Machine-learning estimates

With ML-DFT (r2SCAN), we obtain for indium hafnium sulfide (In₆HfS₈) (space group #225) a permittivity at 633 nm (ε2) of 1.8.